Within ML-r²SCAN, Hg3OCl2(10-1) (P-1) is found to have an ionization potential (IP) of 6.6 eV.

ordered ScSe1.5S0.5(001) (P21) was studied in ML-r²SCAN, where its ionization potential (IP) equals 5.9 eV.

The (0001) surface of Pb2Mn3O8 (R-3m) was studied in ML-r2SCAN+U, where its ionization potential (IP) equals 4.5 eV.

Within ML-r2SCAN+rVV10, the (0001) surface of CsLiIn2Cl8 (R-3) is found to have an ionization potential (IP) of 7.7 eV.

LaAl3C3(0001) (P63/mmc) was studied in ML-r2SCAN+rVV10, where its ionization potential (IP) equals 2.0 eV.

The (010) surface of Mg2Ta2S7 (P-1) was studied in ML-r²SCAN, where its ionization potential (IP) equals 6.4 eV.

Sr2W2SeO10(001) (P21/m) was studied in ML-r²SCAN, where its ionization potential (IP) equals 7.1 eV.

PbZrO4(101) (P-421m) was studied in ML-r²SCAN, where its ionization potential (IP) equals 7.2 eV.